formula & functional & remark & n-type SBH [eV] \\
\hline
NbN(100) contact to MoSi$_2$N$_4$ monolayer & ML-r²SCAN+rVV10 with HSE06 band edges & this method failed a lab check & -0.15 \\
monolayer GeS on Ir(100) & ML-r²SCAN+rVV10 with HSE06 band edges & this method failed a lab check & 0.86 \\
monolayer ZrS3 on Cu3Au(111) & ML-r²SCAN+rVV10 with HSE06 band edges & this method failed a lab check & 0.12 \\
ZrSiTe contact to GaTe monolayer & ML-r²SCAN+rVV10 with HSE06 band edges & this method failed a lab check & 1.35 \\
IrO$_2$(110) contact to MoSe$_2$ monolayer & ML-r²SCAN+rVV10 with HSE06 band edges & this method failed a lab check & 1.53 \\
Cu$_3$Au(111) contact to MoSSe monolayer (Se side down) & ML-r²SCAN+rVV10 with HSE06 band edges & this method failed a lab check & 0.76 \\
Ru(11$\bar{2}$0) contact to HfS$_2$ monolayer & ML-r²SCAN+rVV10 with HSE06 band edges & this method failed a lab check & 0.63 \\
monolayer SnSe on Re(10-10) & ML-r²SCAN+rVV10 with HSE06 band edges & this method failed a lab check & 0.55 \\
PdTe$_2$ contact to PdSe$_2$ monolayer & ML-r²SCAN+rVV10 with HSE06 band edges & this method failed a lab check & 1.00 \\
Ag(100) contact to PtSe$_2$ monolayer & ML-r²SCAN+rVV10 with HSE06 band edges & this method failed a lab check & 0.75 \\
Sn(100) contact to ZrS$_3$ monolayer & ML-r²SCAN+rVV10 with HSE06 band edges & this method failed a lab check & 0.11 \\
monolayer MoSSe (Se side down) on RhTe2 & ML-r²SCAN+rVV10 with HSE06 band edges & this method failed a lab check & 1.19 \\
ZrSiSe contact to PtS$_2$ monolayer & ML-r²SCAN+rVV10 with HSE06 band edges & this method failed a lab check & 0.79 \\
Tl(10$\bar{1}$0) contact to Bi$_2$Te$_3$ monolayer & ML-r²SCAN+rVV10 with HSE06 band edges & this method failed a lab check & -0.81 \\
Os(0001) contact to GaSe monolayer & ML-r²SCAN+rVV10 with HSE06 band edges & this method failed a lab check & 0.87 \\
monolayer ZrNCl on NbS2 & ML-r²SCAN+rVV10 with HSE06 band edges & this method failed a lab check & 1.65 \\
VS$_2$ contact to PdS$_2$ monolayer & ML-r²SCAN+rVV10 with HSE06 band edges & this method failed a lab check & 1.44 \\
Ir(100) contact to Bi$_2$Se$_3$ monolayer & ML-r²SCAN+rVV10 with HSE06 band edges & this method failed a lab check & -0.50 \\
Ni(100) contact to GaTe monolayer & ML-r²SCAN+rVV10 with HSE06 band edges & this method failed a lab check & 0.76 \\
TiTe$_2$ contact to BiOI monolayer & ML-r²SCAN+rVV10 with HSE06 band edges & this method failed a lab check & 0.18 \\
monolayer WSe2 on Ni(111) & ML-r²SCAN+rVV10 with HSE06 band edges & this method failed a lab check & 0.83 \\
Bi(0001) contact to SnS$_2$ monolayer & ML-r²SCAN+rVV10 with HSE06 band edges & this method failed a lab check & 0.20 \\
CoSi$_2$(110) contact to WSi$_2$N$_4$ monolayer & ML-r²SCAN+rVV10 with HSE06 band edges & this method failed a lab check & 1.78 \\
monolayer BiOCl on Bi(0001) & ML-r²SCAN+rVV10 with HSE06 band edges & this method failed a lab check & -0.16 \\
TiN(110) contact to InSe monolayer & ML-r²SCAN+rVV10 with HSE06 band edges & this method failed a lab check & 0.64 \\
ZrTe$_2$ contact to h-BN monolayer & ML-r²SCAN+rVV10 with HSE06 band edges & this method failed a lab check & 3.85 \\
NiSi$_2$(111) contact to arsenene monolayer & ML-r²SCAN+rVV10 with HSE06 band edges & this method failed a lab check & 0.75 \\
monolayer SnSe on Sn(100) & ML-r²SCAN+rVV10 with HSE06 band edges & this method failed a lab check & 0.72 \\
Pd(111) contact to Bi$_2$Te$_3$ monolayer & ML-r²SCAN+rVV10 with HSE06 band edges & this method failed a lab check & -0.41 \\
Pd(110) contact to MoSe$_2$ monolayer & ML-r²SCAN+rVV10 with HSE06 band edges & this method failed a lab check & 0.97 \\
Cd(10$\bar{1}$0) contact to PtS$_2$ monolayer & ML-r²SCAN+rVV10 with HSE06 band edges & this method failed a lab check & 0.72 \\
Cu(110) contact to GeS monolayer & ML-r²SCAN+rVV10 with HSE06 band edges & this method failed a lab check & 0.91 \\